Estimates, from a fitted model

Columns: ML-estimated optical dielectric constant; ML-estimated modulus of compression [gigapascals]; ML-estimated Young's modulus [gigapascals]; ML-estimated atomic volume Ω [Å³ per atom]; ML-estimated highest phonon frequency [cm⁻¹]
HfN₁.₁₂₈P₀.₀₇₂: 8.9 244 349 11.86 660
CrAs2O6 (C2/m): 3.56 71 123 12.18 908
sodium gallium aluminum oxide NaGa₀.₈Al₀.₂O₂: 2.67 78 93 12.94 770
BrCl: 4.34 7.5 11.9 30.6 414
B2FeS4: 6.9 72 102 15.57 828
Ni1 P2 S5: 6.8 26.9 44.6 20.0 625
barium hafnium tantalum nitride Ba₂HfTa₂N₆: 7.9 145 222 15.18 801
CsK6Zr3F19: 2.04 26.5 37.4 16.28 582
Fe1 O8 Rb1 S2: 2.94 34.4 62 14.19 1256
HoFeV0.02Te0.98O6: 4.23 158 187 12.13 764
Br1 F1: 3.67 9.6 15.4 21.9 485
hafnium yttrium oxide Hf₀.₈₈Y₀.₁₂O₁.₉: 4.36 189 237 11.71 773
cesium strontium yttrium telluride CsSrYTe₃ (No. 63): 5.5 22.9 34.9 39.0 170
SiNF: 2.83 69 145 11.81 1019
Al0.576Fe0.064In0.13Ga0.23N: 4.70 185 253 11.31 807
CaAl2B2O7: 2.33 98 102 12.84 1322